Surrogate-model predictions for possibly hypothetical materials.

At the ML-r2SCAN with HSE06 band edges level, the SiGe(001)/TiGa3 interface (remark: this method failed a lab check) shows an n-type barrier height of 0.57 eV.
According to ML-DFT (r2SCAN), the Hf3Au/a-HfO2 interface (remark: a learned potential made the glass; this method failed a lab check) has a gate electrode EWF of 3.49 eV.
According to ML-DFT (r2SCAN), Ta2Sr2O7 (C2/m, No. 12) has a static dielectric constant κ of 8.0.
According to an ML model of a dielectric-dependent hybrid+SOC, β-Al0.75Ga1.25O3/β-Al1.5Ga0.5O3 (substrate: β-Ga2O3(−201)) (remark: this method failed a lab check) has a conduction band offset of β-Al1.5Ga0.5O3 with respect to β-Al0.75Ga1.25O3 of 0.63 eV.